ML estimates for possibly hypothetical materials

When a neutral O monovacancy (VO) in AcY3O7 (Cmcm, No. 63) (O-rich) is calculated with ML-r²SCAN, the formation energy is 0.14 eV.
When Li on the Cd site (LiCd) in CdGeAs2 (Pna21, No. 33) is calculated with ML-HSE (remark: further charges may be stable), the transition level above valence band (0/-1) is 0.03 eV.
When MgSnAg2S4 (I-4, No. 82) is calculated with ML-r2SCAN+rVV10, the shear modulus is 13.4 GPa.
When ThAsO4 (Cmc21, No. 36) is calculated with ML-HSE, the predicted band gap is 4.95 eV.
When the GaAs0.0625Sb0.9375/In0.4375Al0.5625As0.375P0.625 heterojunction, (001) orientation, at the in-plane lattice constant of In0.5Al0.5As is calculated with ML-HSE06 + spin-orbit coupling (remark: this method failed a lab check), the electron barrier from the first layer into the second is -0.15 eV.
We ran ML-r²SCAN on Ba3FeAsPtS2O11 (P1, No. 1) and found that its static dielectric constant is 10.9.
When Zr2C (I41/amd) is calculated with ML-r²SCAN, the plasma energy in r2SCAN is 3.06 eV.
When KSi2Se4 (C2/m, No. 12) is calculated with ML-r2SCAN+rVV10, the mean electron effective mass is 0.61 electron masses.
We ran ML-r²SCAN on a MoTi gate on ZrO2, with 4.5 interfacial O atoms per nm² (remark: a learned potential made the glass; this method failed a lab check) and found that its effective work function is 3.82 eV.
When a hexagonal YCuO2(11-20)/orthorhombic Y3Ge5(010) junction is calculated with ML-r2SCAN+rVV10 (remark: this method failed a lab check), the work of separation is 1.50 J/m².
When amorphous Bi43Fe34Hf23 oxide is calculated with ML-r²SCAN (remark: a learned potential made the glass), the static dielectric constant is 21.9.
When GaCrMoC (P63mc, No. 186) is calculated with ML-r²SCAN, the plasma frequency is 2.71 eV.
We ran ML-HSE06 + spin-orbit coupling on the Si0.75Ge0.21875Sn0.03125/Si heterojunction, (001) orientation, at the in-plane lattice constant of Si0.75Ge0.25 (remark: this method failed a lab check) and found that its electron barrier from the first layer into the second is -0.21 eV.
We ran ML-r²SCAN on PdMgSc (Pnma, No. 62) and found that its plasma frequency is 3.65 eV.
When Sn4Tl3NaS6 (P-1, No. 2) is calculated with ML-r²SCAN, the electronic permittivity by r2SCAN is 9.6.
We ran ML-r2SCAN+U on a single Fe ↔ Ca site swap in CaFeTiP3O12 (R3c, No. 161) (charge: 0) and found that its energy to exchange two nearby atoms is 2.54 eV.